Surrogate-model predictions

formula & theory & remark & work of interfacial separation [J/m2] \\
\hline
film of cubic LaRu$_2$(100) on cubic Rb$_2$S(110) & ML-predicted r2SCAN+rVV10 & this method failed a lab check: work of separation & 1.1 \\
P6/mmm ScB2(11-20) on Fm-3m RbF(100) & ML-predicted r2SCAN+rVV10 & this method failed a lab check: work of separation & 0.8 \\
film of tetragonal Ta$_2$Si(211) on fcc Cu(100) & ML-predicted r2SCAN+rVV10 & - & 3.9 \\
Cmcm TiSi2(010) on I-43d Bi4Si3O12(100) & ML-predicted r2SCAN+rVV10 & this method failed a lab check: work of separation & 1.7 \\
film of cubic YMg(110) on γ-Ni(111) & ML-predicted r2SCAN+rVV10 & - & 3.6 \\
film of C49 HfGe$_2$(010) on hexagonal AuSn(10$\bar{1}$0) & ML-predicted r2SCAN+rVV10 & - & 1.7 \\
film of trigonal Te(10$\bar{1}$0) on tetragonal AgInSe$_2$(110) & ML-predicted r2SCAN+rVV10 & - & 0.4 \\
film of cubic CdSe(111)A on rhombohedral Sb$_2$Te$_3$(0001) & ML-predicted r2SCAN+rVV10 & - & 0.3 \\
I4/mmm TaNi2(112) on P63/mmc Hf(0001) & ML-predicted r2SCAN+rVV10 & - & 4.8 \\
Fm-3m CoSi2(110) on P-3m1 La2O3(0001) & ML-predicted r2SCAN+rVV10 & this method failed a lab check: work of separation & 1.2 \\
film of cubic BaO(100) on tetragonal LiOH(001) & ML-predicted r2SCAN+rVV10 & - & 0.7 \\
film of orthorhombic CaAg(001) on tetragonal TiGa$_3$(112) & ML-predicted r2SCAN+rVV10 & - & 1.8 \\
film of scheelite-type SrZnF$_4$(101) on wurtzite-kesterite Ag$_2$ZnSiS$_4$(010) & ML-predicted r2SCAN+rVV10 & - & 0.6 \\
film of B2 NdCd(100) on tetragonal YSi$_2$(103) & ML-predicted r2SCAN+rVV10 & - & 2.3 \\
Cmcm VB(010) on Pnma CuSbS2(001) & ML-predicted r2SCAN+rVV10 & this method failed a lab check: work of separation & 2.9 \\
film of NaCl-type TbAs(100) on fcc Cu(111) & ML-predicted r2SCAN+rVV10 & - & 1.8 \\